ML-DFT-r2SCAN predicts that OsSbO₄ (C2/m) has a formation energy of -1.2 eV per atom.
ML-DFT-r2SCAN predicts that Sr2Co3CuSi4 (P-4m2) has a formation energy of -0.3 eV per atom.
ML-r²SCANh gives Pb2TiGeO6 (P3) a formation energy of -2.1 eV per atom.
ML-DFT-r2SCAN predicts that TiCu4ZnPd2 (P4/mmm) has a formation energy of -0.2 eV per atom.